Output of a DFT surrogate for real and hypothetical materials (not first-principles results):

We ran ML-r2SCAN on the (113) facet of Ag₅Ru₂Ga (space group P4/mmm) and found that its vacuum work function is 4.52 eV. When AgDyBaTe₃ (space group Cmcm) is calculated with ML-r2SCAN+rVV10 (remark: without LO-TO splitting), the top zone-centre optical mode is 147 1/cm. When amorphous SiSbTeSe (atomic ratio Si:Sb:Te:Se = 12:24:25:39) is calculated with ML-r2SCAN+D3 (remark: a learned potential made the glass), the energy of formation is -0.17 eV/atom. We ran ML-r2SCAN+rVV10 with HSE06 band edges on platinum disulfide monolayer supported on cadmium (10-10) (remark: this method failed a lab check) and found that its n-type Schottky barrier is 0.72 eV. We ran ML-r2SCAN+rVV10 on Cs₄GeBr₆ (space group R-3c) and found that its conduction-band effective mass is 1.96 m₀. When Ga₂MnCo (space group Fm-3m) is calculated with ML-r2SCAN, the G is 54 GPa. We ran ML-r2SCAN+rVV10 on TiCoI₆ (space group P-31c) and found that its G is 9.7 GPa. When the neutral Vac_V defect in Rh₆CrV (space group P4/mmm) (V-rich chemical potentials) is calculated with ML-r2SCAN, the E_f is 3.40 eV. We ran ML-r2SCAN on V3Mo3Ru (space group Pc) and found that its estimated band gap is 0.00 eV. When ZnNb₂O₁₀S₂ (space group Cmc2₁) is calculated with ML-r2SCAN+U, the estimated band gap is 2.65 eV. When the aluminum arsenide/aluminum antimonide heterojunction on a (110) InSb substrate is calculated with ML-HSE06 with spin–orbit coupling (remark: this method failed a lab check), the conduction band discontinuity ΔE_c (positive if higher in AlSb) is 0.96 eV. When Ti₃PbSe₈ (space group P2) is calculated with ML-HSE06 (remark: without LO-TO splitting), the top zone-centre optical mode is 315 1/cm. When the (001) surface of KEr4Ge4 (space group Pnma) is calculated with ML-r2SCAN, the vacuum work function is 2.39 eV. We ran ML-r2SCAN on the (201) facet of Nb₃Zn₅ (space group Cmmm) and found that its surface formation energy is 1.80 J m-2. When Hf2PbMo (space group P63/mmc) is calculated with ML-r2SCAN, quasi-harmonic to first order, the r²SCAN orientation-averaged coefficient of linear thermal expansion at 300 K is 7.9 ppm/K. When the (11-20) surface of ZnAl (space group R-3m) is calculated with ML-r2SCAN, the vacuum work function is 4.21 eV. We ran ML-r2SCAN on crystalline PdZn in contact with alumina, interfacial oxygen 7 nm⁻² (remark: a learned potential made the glass) and found that its W_sep (unrelaxed) is 2.95 J m-2. When the (103) surface of BaMg2Sb2 (space group I4/mmm) (from the bulk band edges) is calculated with ML-r2SCAN+rVV10, the valence band maximum below the vacuum level is 3.83 eV. We ran ML-r2SCAN on CaTl in contact with zirconia (remark: a learned potential made the glass) and found that its W_sep (unrelaxed) is 2.63 J m-2. When the (100) facet of Hf₂Na₂As₂O (space group I4/mmm) is calculated with an ML model of the study of adsorption in HSE06+D4 (starting from r2SCAN's structures), the F* adsorption energy ΔE_ads (hybrid DFT, HSE06+D4) is -2.74 eV. We ran ML-r2SCAN+rVV10 on the neutral V_Au defect in AuZrHf (space group P4/mmm) (Au-rich chemical potentials) and found that its E_f is 2.12 eV. We ran ML-HSE06 on N on O's site in SrCa4O5 (space group C2/m) (remark: further charges may be stable) and found that its (+1/0) CTL above the VBM is 1.04 eV. We ran ML-r2SCAN on CePdSi (space group P4/nmm) and found that its plasma frequency is 2.51 eV. We ran ML-r2SCAN+rVV10 with HSE06 band edges on the cubic manganese sulfide (100)/cubic silicon (100) heterointerface and found that its valence band discontinuity ΔE_v (positive if higher in MnS) is -0.98 eV.